monoclinic Pd5P2 (space group C2/m)
functional: ML-DFT (r2SCAN)
spectral reflectance R(λ) at 550 nm: 50.0 %

YbPdAl (space group Pnma)
functional: ML-DFT (r2SCAN)
spectral reflectance R(λ) at 550 nm: 58.9 %

Sn2Ir3AuSi4 (space group Im-3)
functional: ML-DFT (r2SCAN)
spectral reflectance R(λ) at 550 nm: 45.5 %

orthorhombic ZnPd8Al2 (space group Immm)
functional: ML-DFT (r2SCAN)
spectral reflectance R(λ) at 550 nm: 60.6 %

monoclinic GaAg9AsPd6 (space group P2/m)
functional: ML-DFT (r2SCAN)
spectral reflectance R(λ) at 550 nm: 59.5 %

orthorhombic Ir2AlGe (space group Cmcm)
functional: ML-DFT (r2SCAN)
spectral reflectance R(λ) at 550 nm: 44.7 %

orthorhombic Sr2YGeS5 (space group Cmc21)
functional: ML-DFT (r2SCAN)
spectral reflectance R(λ) at 550 nm: 17.7 %

tetragonal VAgSn (space group I4/mmm)
functional: ML-DFT (r2SCAN)
spectral reflectance R(λ) at 550 nm: 52.5 %

Co8Zn5B4 (space group Cmmm)
functional: ML-DFT (r2SCAN)
spectral reflectance R(λ) at 550 nm: 50.6 %

YPtFeSi2 (space group I-4m2)
functional: ML-DFT (r2SCAN)
spectral reflectance R(λ) at 550 nm: 45.4 %

tetragonal Fe2IrSn4 (space group P4/nmm)
functional: ML-DFT (r2SCAN)
spectral reflectance R(λ) at 550 nm: 52.0 %

hexagonal LaSc2Zn6 (space group P6/mmm)
functional: ML-DFT (r2SCAN)
spectral reflectance R(λ) at 550 nm: 52.6 %

orthorhombic CrSi6In5 (space group Immm)
functional: ML-DFT (r2SCAN)
spectral reflectance R(λ) at 550 nm: 60.7 %

tetragonal Ti3GaSi6Sb2 (space group I-4m2)
functional: ML-DFT (r2SCAN)
spectral reflectance R(λ) at 550 nm: 55.9 %

YCuZn3 (space group Cmcm)
functional: ML-DFT (r2SCAN)
spectral reflectance R(λ) at 550 nm: 66.5 %

tetragonal Ta7GaCuNi38Mo28 (space group P4/mmm)
functional: ML-DFT (r2SCAN)
spectral reflectance R(λ) at 550 nm: 60.1 %